{"formula": "VNH3O2F", "sg": "#201", "case": "T/K = 300", "xc": "ML-r2SCAN", "kL (no isotope scattering) [W/(m K)]": 2.68}